Approximate values from a learned model for materials that may not exist (not first-principles results).

| Formula | Space group | Case | Method | Wavenumber below which vibrational modes carry 50% of the heat current [1/cm] |
|---|---|---|---|---|
| ClIrF6 | P-1 | at 300 K | ML-r²SCAN | 40 |
| Ca2MnWO6 | P21/c | at 300 K | ML-r2SCAN+U | 63 |
| Li6BaO4 (lithium barium oxide) | P4_2/nmc, tetragonal | calculated at 300 K | ML-r2SCAN+U | 62 |
| Na2Sb4O7 | C2/c, monoclinic | calculated at 300 K | ML-r²SCAN | 32 |
| Ag2MgSiTe3S | Cm, monoclinic | calculated at 300 K | ML-r²SCAN | 22 |
| rhodium(III) bromide | R-3c, rhombohedral | calculated at 300 K | ML-r²SCAN | 43 |
| K2Na14Zr3O14 (potassium sodium zirconium oxide) | Immm, orthorhombic | calculated at 300 K | ML-r²SCAN | 52 |
| SrCrP2O7 | P2, monoclinic | calculated at 300 K | ML-r2SCAN+U | 56 |
| Nd3NiAlS7 (neodymium nickel aluminum sulfide) | P6_3, hexagonal | calculated at 300 K | ML-r²SCAN | 36 |
| CaGa2SnAs4 | I-42m | at 300 K | ML-r2SCAN+rVV10 | 44 |
| Co4Se4ClO16F3 | I4_1md, tetragonal | calculated at 300 K | ML-r2SCAN+U | 48 |
| SnGeS2 | Pm, monoclinic | calculated at 300 K | ML-r2SCAN+rVV10 | 53 |
| CaGeTe2 | Pm | at 300 K | ML-r2SCAN+rVV10 | 50 |
| Cs2RbFe3Br9 (cesium rubidium iron bromide) | Pnma, orthorhombic | calculated at 300 K | ML-r2SCAN+U+rVV10 | 24 |
| Ba5As4 (barium arsenide) | Cmce, orthorhombic | calculated at 300 K | ML-r2SCAN+rVV10 | 29 |
| Er2Te4O11 | C2/c, monoclinic | calculated at 300 K | ML-r²SCAN | 41 |
| La2SiO4(CN2) | P2_1/c, monoclinic | calculated at 300 K | ML-r²SCAN | 52 |
| InUS3 | Cmcm | at 300 K | ML-r²SCAN | 51 |
| Rb2Ca2Al2HgF14 | I2_13, cubic | calculated at 300 K | ML-r²SCAN | 36 |
| Ba4FeOsO8 (barium iron osmium oxide) | P2_13, cubic | calculated at 300 K | ML-r2SCAN+U | 40 |
| Co2Ru3O8 (cobalt ruthenium oxide) | Pmn2_1, orthorhombic | calculated at 300 K | ML-r2SCAN+U | 69 |
| CaLaPS | R3m, rhombohedral | calculated at 300 K | ML-r2SCAN+rVV10 | 69 |
| CsLi2GeIO7 | P-1, triclinic | calculated at 300 K | ML-r²SCAN | 56 |
| SnGeSe4F24 | P2/m, monoclinic | calculated at 300 K | ML-r2SCAN+rVV10 | 34 |
| InIrS3 (indium iridium sulfide) | C2/m, monoclinic | calculated at 300 K | ML-r²SCAN | 47 |
| Cs2NaGaCl6 (cesium sodium gallium chloride) | Fm-3m, cubic | calculated at 300 K | ML-r2SCAN+U+rVV10 | 33 |
| In7GaSb8 (indium gallium antimonide) | F-43m, cubic | calculated at 300 K | ML-r2SCAN+rVV10 | 28 |
| Ca45GaSb21As10 | P4/mmm, tetragonal | calculated at 300 K | ML-r²SCAN | 35 |
| NiGdO3 (nickel gadolinium oxide) | P3, trigonal | calculated at 300 K | ML-r2SCAN+U | 55 |
| Li9NO3 | Pm-3m, cubic | calculated at 300 K | ML-r²SCAN | 128 |
| CeYCr3Mo3S16 | P3m1, trigonal | calculated at 300 K | ML-r2SCAN+rVV10 | 55 |
| Ag2ZnSnSeS3 | P1, triclinic | calculated at 300 K | ML-r²SCAN | 29 |